Rough figures, taken from calculations and perturbed at random

With approximate HSE06, we obtain for a complex of substitutional F on the O sublattice and N in place of one O atom in HfO2 [Pca21] (remark: F_O–N_O(+5) may not be converged) an energy lowering upon pairing, F_O(+1) + N_O(+4) → F_O–N_O(+5) of -0.72 eV.